Within ML-r2SCAN shifted to the HSE06 gap, Ga4MnRaO8 (Imm2) is found to have a direct-transition absorption coefficient α(589 nm) of 0.0 per μm.
V2PbBa2O8 (R3m) was studied in ML-r2SCAN shifted to the HSE06 gap, where its direct-transition absorption coefficient α(589 nm) equals 0.0 per μm.
C12H14N2O6As2Ca (P-1) was studied in ML-r2SCAN+rVV10 shifted to the HSE06 gap, where its direct-transition absorption coefficient α(589 nm) equals 0.0 per μm.
Within ML-r2SCAN shifted to the HSE06 gap, MgCd2BaO5 (Immm) is found to have a direct-transition absorption coefficient α(589 nm) of 0.2 per μm.
SrLi2Se2 (P-3m1) was studied in ML-r2SCAN+rVV10 shifted to the HSE06 gap, where its direct-transition absorption coefficient α(589 nm) equals 0.0 per μm.
Within ML-r2SCAN shifted to the HSE06 gap, YTaPd2Sb2 (Pmn21) is found to have a direct-transition absorption coefficient α(589 nm) of 41.7 per μm.
Mn6Ti3MgCaO14 (C2/c) was studied in ML-r2SCAN shifted to the HSE06 gap, where its direct-transition absorption coefficient α(589 nm) equals 0.0 per μm.
Within ML-r2SCAN shifted to the HSE06 gap, Ni4Li10O9 (P42/nmc) is found to have a direct-transition absorption coefficient α(589 nm) of 0.0 per μm.